Bi₇PtO₆ (R3) was studied in ML-r²SCAN, where its estimated E_gap with SO coupling equals 0.00 eV.
Ca₃Zr₂NbN₆ (C2/m) was studied in ML-r²SCAN, where its volume-specific absorption cross-section σ_abs/V of a small sphere in H₂O (400–700 nm) equals 4.81 μm²/μm³.
A Cr atom occupying a Ga lattice site (Cr_Ga) in ordered In₀.₅Ga₀.₅P (I4̄2d) was studied in ML-r2SCAN with HSE06 band edges (remark: further charges may be stable), where its charge-state transition level (1−/0) under the CBM equals 0.94 eV.
BaRaCu2O4 (R-3) (at 300 K) was studied in ML-r²SCAN, where its lattice thermal conductivity (k_L) equals 2.14 W/(m K).
Within ML-r²SCAN, LaPt4Ag5 (P4/mmm) is found to have an interband part of Im ε(ω) at a photon energy of 0.5 eV of 56.
Within ML-r²SCAN, ThTi₃N₄ (Cmmm) is found to have a phonon free energy at 298 K of 36 meV atom⁻¹.
Within ML-r²SCAN, Sr₆Al₄Fe₈Ni₉As₃ (I4̄m2) is found to have a lowest bare plasma energy over all polarisations of 1.04 eV.
Within ML-r²SCAN, Y₄PdGe₃ (Pmm2) is found to have an interband part of Im ε(ω) at a photon energy of 5 eV of 8.9.
Within ML-r²SCAN, MgZnIn₃Sn₄Au₃ (P2₁/m) is found to have a L* value of 89.6.
Pa₃Ag₄PdO₁₁ (Cc) was studied in ML-r2SCAN+rVV10, where its estimated E_gap with SO coupling equals 0.56 eV.
Fe₂MoO₆ (Pbcn) (at 300 K) was studied in ML-r2SCAN+U, where its isochoric heat capacity per unit volume equals 2.97 MJ/(m³ K).
Ca4SrS5 (R-3m) was studied in ML-r2SCAN+rVV10 shifted to the HSE06 gap, where its refractive index perpendicular to the c axis at 589 nm equals 2.20.
Ca₂BMnO₆ (P2₁/c) was studied in ML-r²SCAN, where its hydrostatic bulk modulus equals 151 GPa.
The (011) face of PtSbPS₄ (P2₁/m) was studied in ML-r2SCAN+rVV10, where its estimated E_g(surface) equals 0.99 eV.
Within ML-r2SCAN + SOC, Ba₃ZnBr₈ (I4/mmm) is found to have a conduction-electron spin splitting of 0.0 meV.
Within ML-HSE, Mg₂P₃H (P1̄) is found to have an estimated minimum direct energy gap of 2.28 eV.